These calculated values have been blurred a little, so none is exact

{"formula": "baddeleyite-type HfO2", "case": "Zr–Sc defect pair (ZrHf–ScHf)", "xc": "approximate HSE06", "pair binding energy (neutral pair from neutral constituents, energy released on pairing) [eV]": -0.05}
{"formula": "4H-SiC", "case": "vanadium substitutional on Si next to a P substitutional on Si", "xc": "approximate HSE06", "pair binding energy (P_Si⁺¹ + vanadium_Si⁺¹ ⇌ (P_Si–vanadium_Si)⁺², energy released on pairing) [eV]": -0.28}
{"formula": "diamond cubic Si", "sg": "#227", "case": "N–C defect pair (N_i–C_i)", "xc": "approximate HSE06", "pair binding energy (neutral pair from neutral constituents, energy released on pairing) [eV]": 2.97}
{"formula": "HfZrO4", "sg": "Pc", "case": "Sr on Hf's site next to Y on Hf's site, an ordered alloy", "xc": "approximate HSE06", "remark": "the host may rearrange around Sr_Hf–Y_Hf(+2); the host may rearrange around Sr_Hf(+2)", "pair binding energy (Sr_Hf⁺² + Y_Hf⁰ ⇌ (Sr_Hf–Y_Hf)⁺², energy released on pairing) [eV]": -0.22}